# Neural-network predictions for known or invented materials (not calculations)

ML-r2SCAN meta-GGA run on amorphous Zn82Sn18 oxide (remark: a learned potential made the glass) finished: DC dielectric constant = 14